Machine-learning estimates, not calculations

ML-estimated r2SCAN+rVV10 predicts that fcc gold(111) deposited on cubic nickel monoaluminide (111) has a work of separation (WoS) of 3.04 J/m^2.
ML-estimated r2SCAN+rVV10 predicts that cubic MgAg(100) deposited on hexagonal Hf₅Ge₃(0001) has a work of separation (WoS) of 2.52 J/m^2.
ML-estimated r2SCAN+rVV10 gives cubic iron(111) deposited on tetragonal niobium phosphide (001) a work of separation (WoS) of 4.71 J/m^2.
ML-estimated r2SCAN+rVV10 gives tetragonal CoPt(001) deposited on orthorhombic chromium monoboride (021) a work of separation (WoS) of 6.23 J/m^2.
ML-estimated r2SCAN+rVV10 predicts that monoclinic Pd₅B₂(100) deposited on L12 CuAu₃(111) has a work of separation (WoS) of 2.89 J/m^2.
ML-estimated r2SCAN+rVV10 gives cubic zirconium dodecaboride (111) deposited on cubic yttrium dodecaboride (111) a work of separation (WoS) of 5.56 J/m^2.
ML-estimated r2SCAN+rVV10 predicts that I4/mmm In(110) on I41/a AgTcO4(101) (remark: this method failed a lab check: work of separation) has a work of separation (WoS) of 0.85 J/m^2.
ML-estimated r2SCAN+rVV10 predicts that rhombohedral PdCoO₂(011̄2) deposited on tetragonal TiAlN₂(001) [rock salt (100)] has a work of separation (WoS) of 3.19 J/m^2.
ML-estimated r2SCAN+rVV10 predicts that titanium aluminide (101) on a wolframite-structured indium tantalate (010) substrate (remark: this method failed a lab check: a work of adhesion's change between two substrates) has an interfacial cleavage energy of 2.66 J/m^2.
ML-estimated r2SCAN+rVV10 gives orthorhombic dicalcium silicide (001) deposited on cubic lanthanum nitride (100) a work of separation (WoS) of 0.83 J/m^2.
ML-estimated r2SCAN+rVV10 predicts that bcc sodium(100) deposited on cubic germanium(111) (remark: this method failed a lab check: work of separation) has a work of separation (WoS) of 1.46 J/m^2.
ML-estimated r2SCAN+rVV10 gives L10 NbIr(110) deposited on PbFCl-type lanthanum fluorosulfide (101) (remark: this method failed a lab check: work of separation) a work of separation (WoS) of 2.24 J/m^2.
ML-estimated r2SCAN+rVV10 predicts that orthorhombic barium titanate (010) deposited on orthorhombic silver sulfate (011) has a work of separation (WoS) of 1.31 J/m^2.
ML-estimated r2SCAN+rVV10 predicts that orthorhombic diniobium carbide (100) deposited on cuprite cuprous oxide (111) (remark: this method failed a lab check: work of separation) has a work of separation (WoS) of 2.74 J/m^2.
ML-estimated r2SCAN+rVV10 predicts that hexagonal rhenium(101̄0) deposited on tetragonal Ta₂Ni(101) has a work of separation (WoS) of 5.45 J/m^2.
ML-estimated r2SCAN+rVV10 gives rhodium(111) on a fluorite-structured nickel disilicide (111) substrate (remark: this method has passed no lab check, and failed one on pairs that react) an interfacial cleavage energy of 4.29 J/m^2.